* TaAl3 on ZnSe(001): ML-r²SCAN with HSE06 band edges (remark: this method failed a lab check) barrier height ΦBn 0.7 eV
* film of La2Sb on Si(100): ML-r²SCAN with HSE06 band edges (remark: this method failed a lab check) barrier height ΦBn 0.1 eV
* film of ScSb on BeTe(001): ML-r²SCAN with HSE06 band edges (remark: this method failed a lab check) barrier height ΦBn 1.5 eV
* film of LaPd3 on InP(110): ML-r²SCAN with HSE06 band edges (remark: this method failed a lab check) barrier height ΦBn 0.3 eV
* film of CuTe on H-terminated diamond(100): ML-r²SCAN with HSE06 band edges (remark: this method failed a lab check) barrier height ΦBn 4.9 eV
* film of WP2 on diamond(111): ML-r²SCAN with HSE06 band edges (remark: this method failed a lab check) barrier height ΦBn 4.2 eV
* film of NbS on 4H-SiC(000-1): ML-r²SCAN with HSE06 band edges (remark: this method failed a lab check) barrier height ΦBn 1.5 eV
* film of Cr3Ga on α-Ga2O3(0001): ML-r²SCAN with HSE06 band edges (remark: this method failed a lab check) barrier height ΦBn 1.0 eV